Estimated by a model fitted to DFT

monoclinic HfO2 in P21/c, first-neighbour pair formed by Ni occupying one Hf site and the F-on-O substitution by ML-predicted HSE06 => energy gain upon F_O(+1) + Ni_Hf(-3) → F_O–Ni_Hf(-2) 1.36 eV
4H-SiC, complex of B substituting for Si and Zn at a C site by ML-estimated HSE06 (remark: shallow levels aren't counted) => ε(0/-1) − E_V 1.35 eV